# Predictions of a model fitted to DFT for possibly hypothetical materials

Q: What does ML-r2SCAN meta-GGA give for the (11-20) facet of hexagonal indium gallium molybdenum oxide (InGaMoO₆) [P6₃/m]?
A: The specific surface energy is 0.72 J/m².

Q: What does ML-r2SCAN meta-GGA give for FrScSF5 [P4/nmm] (at 300 K)?
A: The κ_lat without phonon-isotope scattering is 1.38 W/m-K.

Q: What does ML-r2SCAN+rVV10 give for hexagonal magnesium ruthenium germanide (Mg₂RuGe) [P6₃/mmc]?
A: The intraband plasma frequency is 4.95 eV.

Task: estimate the ML-r2SCAN+rVV10 result for triclinic Cs₃CaSiTe₃As₃ [P-1].
Answer: modulus of rigidity (G) 7.1 GPa

Task: estimate the ML-r2SCAN+rVV10 result for monoclinic iron gold selenide (FeAuSe₅) [P2₁/m] (remark: without LO-TO splitting).
Answer: top zone-centre optical mode 275 cm^-1

Task: estimate the ML-r2SCAN+rVV10 result for the monoclinic BaSr₂La₃Ag₃S₉ (101) surface [Pm].
Answer: specific surface energy 0.75 J/m²

Task: estimate the ML-r2SCAN meta-GGA result for the (10-3) surface of TiGe2N4 [P21/m].
Answer: VBM depth below vacuum 5.74 eV

Task: estimate the ML-r2SCAN meta-GGA result for monoclinic hafnium titanium nickel germanide (Hf₃TiNi₄Ge₄) [Pm].
Answer: predicted band gap 0.00 eV

Task: estimate the ML-r2SCAN with HSE06 band edges result for ErPt₃ in contact with aluminum phosphide (110) (remark: this method failed a lab check; 4f levels left out).
Answer: barrier height Φ_Bn 0.81 eV

Task: estimate the ML-r2SCAN meta-GGA result for a dilute solid solution of ruthenium in platinum (Pt).
Answer: solution energy relative to the elemental solute -0.08 eV

Q: What does ML-r2SCAN meta-GGA give for tetragonal barium tin sulfide (Ba₃SnS₅) [I4/mcm]?
A: The modulus of rigidity (G) is 22.4 GPa.

Task: estimate the ML-r2SCAN+rVV10 result for tetragonal Na₂RhI₂BrCl₁₀ [P-42₁m].
Answer: average electron effective mass 2.9 m_0